ML estimates for possibly hypothetical materials (not calculations):

compound  symmetry  theory  remark  result
Zn (0001) [P6₃/mmc]/PtS₂ (0001) [P3̄m1] Schottky contact  -  ML-r2SCAN+rVV10 with HSE06 band edges  this method failed a lab check  Schottky barrier height for electrons 0.38 eV
Na₂Ga₇Ge (101)  P4̄m2  ML-r²SCAN  -  surface formation energy 0.61 J m⁻²
Sr2NiZn3Ga4  P-4m2  ML-r²SCAN  -  G 30.6 GPa
TiN(001) on Hf-ended SrHfO3(010) (orthorhombic perovskite structure)  -  ML-r2SCAN+rVV10 with HSE06 band edges  -  Schottky barrier height for electrons 1.50 eV